Surrogate-model predictions (not first-principles results).

crystal & functional & remark & hole barrier from the first layer into the second [eV] \\
\hline
β-Al$_{0.5}$In$_{0.5}$GaO$_{3}$/β-Al$_{0.25}$Ga$_{1.75}$O$_{3}$ interface on a (−201) β-Al$_{0.25}$In$_{0.25}$Ga$_{1.5}$O$_{3}$ substrate & an ML model of a dielectric-dependent hybrid + spin-orbit coupling & this method failed a lab check & 0.34 \\